Task: estimate the ML-r²SCAN+rVV10 result for Hf₀.₆₂La₀.₃₈O₀.₈₁₃N₀.₆₆₅ glass (remark: a learned potential made the glass).
Answer: density 8.29 g/cm³

Task: estimate the ML-r²SCAN+rVV10 result for (SnO₂)₀.₇₈₈(Ga₂O₃)₀.₁₂₁(In₂O₃)₀.₀₉₁ glass (remark: a learned potential made the glass).
Answer: density 6.45 g/cm³

Q: What does ML-r2SCAN give for amorphous Co60Fe24B16 (remark: a learned potential made the glass)?
A: The density is 8.17 g/cm³.

Task: estimate the ML-r²SCAN+rVV10 result for amorphous Zn39La38Ga23 oxide (remark: a learned potential made the glass).
Answer: density 5.82 g/cm³

Task: estimate the ML-r²SCAN+rVV10 result for Ga₃₇Ge₅Se₂₀S₃₈ glass (remark: a learned potential made the glass).
Answer: density 3.96 g/cm³

Task: estimate the ML-r²SCAN+rVV10 result for amorphous In72Sb28 oxide (remark: a learned potential made the glass).
Answer: density 6.65 g/cm³

Task: estimate the ML-r2SCAN result for W₄₈Ti₃₀Ta₂₂ glass (remark: a learned potential made the glass).
Answer: density 14.00 g/cm³

Q: What does ML-r²SCAN+rVV10 give for 51.5P₂O₅·26.2MgO·20GeO₂·2.3B₂O₃ glass (remark: a learned potential made the glass)?
A: The density is 2.75 g/cm³.

Task: estimate the ML-r²SCAN+rVV10 result for 55.6SnO₂·14.8In₂O₃·21MgO·8.6Ga₂O₃ glass (remark: a learned potential made the glass).
Answer: density 6.11 g/cm³

Q: What does ML-r²SCAN+rVV10 give for amorphous Co94Zn6 oxide (remark: a learned potential made the glass)?
A: The density is 5.68 g/cm³.

Q: What does ML-r²SCAN+rVV10 give for (SiO₂)₀.₇(SnO₂)₀.₃ glass (remark: a learned potential made the glass)?
A: The density is 3.33 g/cm³.

Q: What does ML-r²SCAN+rVV10 give for amorphous Hf58La33Ti9 oxide (remark: a learned potential made the glass)?
A: The density is 7.83 g/cm³.